Estimates, from a fitted model

Columns: ML-estimated fundamental gap [eV]; ML-estimated θ_D [K]
Ag2Cr0.75Mo0.25O4 | 1.92 212
Pr2Tl2Se3O | 1.64 170
BaZnSeO | 3.33 252
PtH6Cl3.6Br2.4O20 | 3.28 230
InFeS | 0.62 269
Si0.7C0.3O2 (C2/c) | 8.17 521
SrAl2S4 | 4.96 337
Sr2Ta4Cd3O15 (P212121) | 3.95 383
Li2Ca2Tb4Te9 | 1.42 197
Tl0.7Bi1.3Se3 | 0.54 147
TeN2 (Pa-3) | 2.44 207
MnZn3Hg6S10 | 1.75 189
Li2NaGaBr6 | 4.22 169
BrIn5O7 (Ibca) | 3.12 354
BRhS3 | 1.56 395
RbCaBr3 | 6.45 161
Ba2AlSbO6 | 3.82 519
MgAl2Te0.1S3.9 | 4.07 414
RuSSe (P-1) | 1.10 454
Ca0.1Sr0.9NaP | 1.80 332
Ba3InO4Cl | 3.84 263
Rb2PdSe8 | 1.49 155
BH2WI2N3 | 2.07 181
AlZnInTe4 | 1.82 198
Na3In0.95Ga0.05Sb2 | 0.81 195
Nd0.4Sm0.6B3O6 | 6.63 569
CsK3Er3AlSe8 | 2.78 197
Ba3S2.8Te0.2O10 | 5.64 296
Ba3Si5Hg3O16 | 3.79 303
Na3Sr3In0.1Ga0.9As4 | 1.29 254
Ba2FeSbO6 | 2.13 453
Mg2Al2Te2S3 (P-3m1) | 3.30 263